ML-r2SCAN+rVV10 shifted to the HSE06 gap gives C2H4Cl2 (space group Pnma) a n∞ of 1.63. ML-DFT (r2SCAN) predicts that CaYSe2F (space group P4/nmm) has a r2SCAN Eg w/o SOC of 0.41 eV. ML-DFT (r2SCAN) predicts that Mg2NbPt (space group F-43m) has a bulk modulus (K) of 126 GPa. ML-DFT (r2SCAN) gives rhombohedral Pt₂RuS (space group #166) a Q_LSP (−ε′/ε″) at 633 nm of 0.29. ML-DFT (r2SCAN) gives tetragonal PuYK₂O₆ (space group #139) a FM stabilisation energy against the most favourable competing order of -3 meV per magnetic atom. ML-r2SCAN shifted to the HSE06 gap predicts that orthorhombic SnThO₄ (space group #18) has a refractive index at 589 nm of 2.02. ML-DFT (r2SCAN) gives monoclinic Bi₂Cs₄O₅ (space group #12) a hole-polaron binding energy Eb of 218 meV. ML-DFT (r2SCAN) gives monoclinic Ti₂Hf₂As₃ (space group #12) a mean atomic volume of 18.1 Å^3/atom.